| Crystal | Method | Remark | Static relative permittivity ε$_r$ |
|---|---|---|---|
| amorphous Al$_{25.2}$Si$_{18.3}$O$_{20.9}$N$_{35.6}$ | ML-r²SCAN | a learned potential made the glass | 9.1 |
| amorphous Si77H13N10 at 2.310 g/cm³ | ML-r²SCAN | a learned potential made the glass | 15.2 |